Machine-learning estimates, not calculations

Crystal  Space group  Case  Functional  Remark  Result
4H-SiC  P63mc  Fe on C's site next to P on C's site  ML-predicted HSE06  shallow levels aren't counted  (+/0) level relative to the valence band maximum 1.68 eV
IGZO (InGaZnO4)  P2/m, no. 10  nearest-neighbor I_O–Mg_Zn pair, ordered alloy structure  estimated HSE06  shallow levels aren't counted  (2+/+) level relative to the valence band maximum 0.36 eV
aluminum nitride (AlN)  -  Al-vacancy-assisted migration of Al-site Cd, 4- charge state  ML-r²SCAN  -  migration barrier 2.4 eV
hexagonal La2O3  P-3m1  Sc on La's site next to Si on La's site  estimated HSE06  -  pairing energy for (Sc_La-Si_La)^• from Sc_La^× + Si_La^• (positive = bound) 0.33 eV
C-type scandium oxide  -  nearest-neighbor La_Sc–Sc_i pair  ML-estimated HSE06  -  pairing energy for neutral pair from neutral constituents (positive = bound) 0.9 eV
o-hafnium oxide  Pca2_1, no. 29  nearest-neighbor P_Hf–O_i pair  ML-estimated HSE06  shallow levels aren't counted  (+/-) level's depth below the conduction band minimum 4.03 eV
monoclinic zirconia  -  nearest-neighbor Al_Zr–Ta_Zr pair  ML-estimated HSE06  -  pairing energy for (Al_Zr-Ta_Zr)^× from Al_Zr′ + Ta_Zr^• (positive = bound) 0.34 eV
diamond cubic Si  Fd-3m  interstitial Cu next to interstitial Na  surrogate HSE06  -  pairing energy for neutral pair from neutral constituents (positive = bound) 0.37 eV